# ML estimates for known or invented materials

ML-r2SCAN gives MgMn₂Cr₂Co₂PtC₂ (P4/mmm, no. 123) a shear modulus μ of 96 GPa.
ML-r2SCAN gives Zr₁₁B₁₁Te₄P₃ (P3̄m1, no. 164) a shear modulus μ of 74 GPa.
ML-r2SCAN gives Na3Be2ZnP3 (Cmcm) a shear modulus μ of 34.6 GPa.
ML-r2SCAN gives Li₃Sc₄AgTe₂O₆ (R3̄m, no. 166) a shear modulus μ of 47.7 GPa.
ML-r2SCAN gives Ba₄Co₉Ir₃ (R3m, no. 160) a shear modulus μ of 23.3 GPa.
ML-r²SCAN+U predicts that CaMnTi(PH₄)₃ (C2/c, no. 15) has a shear modulus μ of 16.1 GPa.
ML-r²SCAN+rVV10 gives K2BeTe2 (Ibam) a shear modulus μ of 11.0 GPa.
ML-r2SCAN gives PrTh₃Cu₄Pd₁₃Pt₇ (F222, no. 22) a shear modulus μ of 52 GPa.
ML-r²SCAN+rVV10 gives Ba₂YTe₃ (P3̄m1, no. 164) a shear modulus μ of 23.1 GPa.
ML-r2SCAN predicts that ZrNi₂SiP (Cmcm, no. 63) has a shear modulus μ of 89 GPa.
ML-r2SCAN gives ScZn (Cmcm, no. 63) a shear modulus μ of 37.6 GPa.
ML-r2SCAN gives CuZrPt2As2 (P63/mmc) a shear modulus μ of 35.7 GPa.